Read every value below as a machine-learned estimate of what the stated method would give, not as a calculation or measurement. Some random noise has been added.

Based on surrogate HSE, the association energy for neutral defects (positive means attraction) for the complex formed by a Ta interstitial defect and Sn at a substitutional site in diamond cubic Si is estimated at 0.3 eV.
The value we adopt for the surrogate HSE binding energy (isolated defects minus complex) for neutral pair from neutral constituents of the sulfur–sulfur complex (S_i–S_i) in zinc-blende SiGe (ordered arrangement of the alloy atoms) is 0.89 eV.
For the Ir(001)/ZnO(10-10) (wurtzite type) interface after the addition of Al at a coverage of 0.86 ML (remark: not checked against measurements), the work of separation after relaxation expected from surrogate r²SCAN is about 2.24 J/m².
Using surrogate r²SCAN, we find that the segregation energy (final minus initial energy as the dopant leaves the semiconductor interior for the best interface site) for one Ni atom in an interstitial position at the interface between Gd3Si5 and SiGe(110) (remark: an idealized interface) is -3.0 eV.
[surrogate r²SCAN] The solute segregation energy (energy with the dopant at its preferred interface site less that with it in the semiconductor) for a single F interstitial placed at the ScRh3 (relaxed from COD 2310176)-on-Si(100) interface (remark: an idealized interface) is about -0.7 eV.
The short answer is that the surrogate r²SCAN segregation energy (minimum dopant energy over interface sites minus its energy within the semiconductor) for the Ta interstitial at the buried interface of NiGe (MnP type)-covered Si(111) (remark: an idealized interface) is -2.4 eV.
Note that the surrogate HSE pair binding energy for neutral pair from neutral constituents (energy released on pairing) for a defect pair of a Sn vacancy and a Ru-for-Sn substitution (VSn–RuSn) in tetragonal SnO is about 0.7 eV.
Note that the surrogate r²SCAN work of separation (relaxed separated slabs minus the joined interface, per unit area, with the impurity on its preferred side) for the Au(001)/MoO2(010) (tugarinovite type) stack with Si at a dose of 4.3e14 cm^-2 between the layers (remark: not checked against measurements) is 0.5 J/m².
The surrogate r²SCAN segregation energy per dopant atom for an interstitial Cu atom at an interface site in the ZrW2 (relaxed from COD 1540828)/Si(110) stack (remark: an idealized interface) is about -2.4 eV.
Surrogate HSE puts the association energy (positive = bound) for neutral defects for the Sr–vacancy complex (SrCd–VTe) in cubic CdTe at 0.5 eV.
Estimated binding energy Eb (neutral pair from neutral constituents, positive = bound) for Ta on Si's site next to interstitial N in zinc-blende SiGe (F-43m, an ordered alloy) (surrogate HSE): 2.8 eV.
Evaluating the interface segregation energy (lowest-energy interface site minus semiconductor bulk site) for the Bi/Ge(100) heterointerface hosting Sn on the Ge sublattice (remark: an idealized interface) with surrogate r²SCAN gives -0.17 eV.
Here the pair binding energy (energy of the isolated neutral defects minus that of the neutral pair) for the first-neighbour pair formed by substitutional Br on the S site and the Cr adatom in ML MoS2 is given by surrogate HSE as 2.28 eV.
The table lists the surrogate HSE association energy (> 0 is attractive) for neutral pair from neutral constituents for a N atom occupying a P lattice site adjacent to interstitial Pd (N_P–Pdᵢ) in gallium(III) phosphide as 0.5 eV.
Using surrogate r²SCAN, we find that the segregation energy (negative when the best interface site is more stable than a site inside the semiconductor) for a single C interstitial sitting between the NiSi2 film and the SiGe(110) surface (remark: an idealized interface) is about -0.61 eV.
